## Cd4Te3S [#215], Te_Cd
ML-r2SCAN+rVV10 with HSE06 band edges results
remark: further charges may be stable
(1+/0) donor level above the valence band: 0.5 eV

## face-centered cubic Au(110) on hexagonal WSe2(0001)
ML-r2SCAN+rVV10 with HSE06 band edges results
remark: this method failed a lab check
Schottky barrier Φn: 0.6 eV

## amorphous Au63Ti32Si5 oxide
ML-r2SCAN meta-GGA results
remark: a learned potential made the glass
zero-frequency dielectric constant: 19

## La5CuTi3O15 [P3c1]
ML-r2SCAN+U results
average linear thermal expansion coefficient at 300 K: 10 ×10⁻⁶ K⁻¹

## amorphous Ti89Zn11 oxide
ML-r2SCAN meta-GGA results
remark: a learned potential made the glass
zero-frequency dielectric constant: 31

## K8HfSiS8 [#137]
ML-r2SCAN+rVV10 results
ΔEf: -1.5 eV/atom

## Ag2VO3F [#14], (010) facet, from the bulk band edges
ML-r2SCAN meta-GGA results
VBM depth below vacuum: 6.4 eV

## Ga2TeS2 [I41md], N on S's site, in the growth that favours it most
ML-r2SCAN+rVV10 with HSE06 band edges results
remark: further charges may be stable
formation energy (EF = Eg/2): 1.6 eV

## BeCu/ZnSe(001) Schottky contact
ML-r2SCAN with HSE06 band edges results
remark: this method failed a lab check
Schottky barrier Φn: 1.0 eV

## body-centered tetragonal In, dilute Ag solute
ML-r2SCAN meta-GGA results
impurity solution energy relative to its pure element: 0.3 eV

## C12H12O7 [#2], (010) facet
ML-r2SCAN meta-GGA results
VBM depth below vacuum: 5.7 eV

## alpha-ThSiO4, (100) facet
ML-r2SCAN meta-GGA results
VBM depth below vacuum: 7.1 eV

## K2Cr2HAsO10 [P3221]
ML-HSE06 hybrid DFT results
remark: without LO-TO splitting
highest phonon wavenumber at q = 0 (without LO–TO splitting): 1940 cm^-1

## BaFe2GeSe6 [#1], (1-11) facet
ML-r2SCAN meta-GGA results
surface energy: 0.4 J m⁻²

## P21/m ZrTe3(10-1) on Cmcm ZrTe5(010)
ML-r2SCAN+rVV10 results
remark: this method failed a lab check
work of separation W_sep: 0.2 J m⁻²

## Hf4AuSi [#124], (102) facet
ML-r2SCAN meta-GGA results
work function Φ: 3.8 eV